Estimates from a network trained on simulations for materials that may not exist (not calculations)

amorphous Sb22Ge20Se40Te18; ML-r2SCAN with HSE06's shift (remark: a learned potential made the glass; this method failed a lab check); estimated E$_{Tauc}$: 0.98 eV
amorphous tantalum-antimony-tellurium-selenium (4 at.% Ta, 6 at.% Sb, 77 at.% Te and 13 at.% Se); ML-r2SCAN with HSE06's shift (remark: a learned potential made the glass; this method failed a lab check); estimated E$_{Tauc}$: 0.58 eV